# Surrogate-model predictions for materials that may not exist

With ML-HSE, we obtain for ZnBr₂ (zinc bromide) (space group P2₁/m, No. 11) an estimated band gap of 4.5 eV.
Calculations on Ti₂Al₂ZnGa₂NiO₁₂ (space group C2/c, No. 15) with ML-HSE yield an estimated band gap of 3.7 eV.
Calculations on ordered Mg₀.₇₅Hg₀.₂₅Se (space group I-42m, No. 121) with ML-G0W0 with spin-orbit coupling yield an estimated band gap of 3.0 eV.
Calculations on CoO₂ (cobalt oxide) (space group P-31m, No. 162) with ML-HSE yield an estimated band gap of 2.2 eV.
With ML-HSE, we obtain for Sc5Sn2Sb2 (space group Cmce) an estimated band gap of 0.0 eV.
With ML-GW (G0W0@r2SCAN), we obtain for Sn₂Pd₂PtPbO₉ (space group P2₁, No. 4) an estimated band gap of 1.5 eV.
Calculations on Mg4Cd2Ge3As4P4 (space group P21212) with ML-HSEsol yield an estimated band gap of 1.6 eV.
Calculations on CuGaAlO₄ (copper gallium aluminum oxide) (space group P-4, No. 81) with ML-HSE yield an estimated band gap of 3.3 eV.
With ML-HSE, we obtain for SrCaPdO₃ (strontium calcium palladium oxide) (space group P3m1, No. 156) an estimated band gap of 2.4 eV.
Calculations on Sr₂Mg₃O₅ (strontium magnesium oxide) (space group Immm, No. 71) with ML-HSE yield an estimated band gap of 4.3 eV.
Calculations on Gd₄InMoH₃Br₁₀Cl₂ (space group P-1, No. 2) with ML-HSE yield an estimated band gap of 2.5 eV.
Calculations on ZnLaO(O₂)F (space group Cm, No. 8) with ML-HSE yield an estimated band gap of 4.6 eV.